monolayer WS₂ supported on Ti₂CCl₂ / ML-r2SCAN+rVV10 / Wad (unrelaxed): 0.30 J/m2
monolayer PtSe₂ supported on Tl (0001) / ML-r2SCAN+rVV10 / Wad (unrelaxed): 0.59 J/m2
monolayer BiOBr supported on TaC (100) / ML-r2SCAN+rVV10 / Wad (unrelaxed): 0.47 J/m2
monolayer MoSe₂ supported on VS₂ / ML-r2SCAN+rVV10 / Wad (unrelaxed): 0.35 J/m2
monolayer ZrSe₃ supported on Ir (110) / ML-r2SCAN+rVV10 / Wad (unrelaxed): 2.65 J/m2
monolayer GaTe on Pb(100) / ML-r2SCAN+rVV10 / Wad (unrelaxed): 0.28 J/m2
monolayer PdSe₂ supported on PdTe₂ / ML-r2SCAN+rVV10 / Wad (unrelaxed): 0.30 J/m2
monolayer WSSe (S side down) supported on Ru (10-11) / ML-r2SCAN+rVV10 / Wad (unrelaxed): 1.58 J/m2
monolayer WSSe (S side down) supported on Ca₂N / ML-r2SCAN+rVV10 / Wad (unrelaxed): 1.66 J/m2
monolayer SnSe₂ supported on Ta (111) / ML-r2SCAN+rVV10 / Wad (unrelaxed): 7.43 J/m2
monolayer ZrS₂ supported on Co (10-10) / ML-r2SCAN+rVV10 / Wad (unrelaxed): 1.79 J/m2
monolayer MoS₂ supported on WSi₂ (110) / ML-r2SCAN+rVV10 / Wad (unrelaxed): 0.95 J/m2
monolayer WSi₂N₄ supported on Ag (111) / ML-r2SCAN+rVV10 / Wad (unrelaxed): 0.45 J/m2
monolayer WSSe (Se side down) on Tl(10-10) / ML-r2SCAN+rVV10 / Wad (unrelaxed): 0.37 J/m2
monolayer α-In₂Se₃ (tetrahedral In down) supported on Zn (10-10) / ML-r2SCAN+rVV10 / Wad (unrelaxed): 0.31 J/m2
monolayer WSi₂N₄ supported on Nb₂CS₂ / ML-r2SCAN+rVV10 / Wad (unrelaxed): 0.34 J/m2
monolayer WSSe (S side down) supported on Au (100) / ML-r2SCAN+rVV10 / Wad (unrelaxed): 0.69 J/m2
monolayer PdS₂ supported on RuO₂ (110) / ML-r2SCAN+rVV10 / Wad (unrelaxed): 0.50 J/m2
monolayer BiOBr supported on In (001) / ML-r2SCAN+rVV10 / Wad (unrelaxed): 0.29 J/m2
monolayer GeS supported on 1T-TaS₂ / ML-r2SCAN+rVV10 / Wad (unrelaxed): 0.33 J/m2
monolayer ZrSe₂ supported on Rh (111) / ML-r2SCAN+rVV10 / Wad (unrelaxed): 1.57 J/m2
monolayer ZrNCl supported on TaSe₂ / ML-r2SCAN+rVV10 / Wad (unrelaxed): 0.23 J/m2
monolayer HfS₂ supported on Re (10-10) / ML-r2SCAN+rVV10 / Wad (unrelaxed): 2.18 J/m2
monolayer MoSSe (S side down) supported on Ti (10-11) / ML-r2SCAN+rVV10 / Wad (unrelaxed): 4.20 J/m2